Rough figures, taken from calculations and perturbed at random

diamond-cubic Ge, complex formed by Bi at a substitutional site and F at an interstitial site (Bi(Ge)–F(i)); approximate hybrid DFT (HSE06); E_bind for neutral pair from neutral constituents (energy cost of separating the pair) 1.12 eV
monoclinic HfO2, complex formed by an Al-on-Hf substitution and an In-on-Hf substitution (Al(Hf)–In(Hf)); approximate hybrid DFT (HSE06) (remark: the host may rearrange around Al_Hf–In_Hf(0)); E_bind for Al(Hf)× + In(Hf)× → (Al(Hf)-In(Hf))× (energy cost of separating the pair) 1.31 eV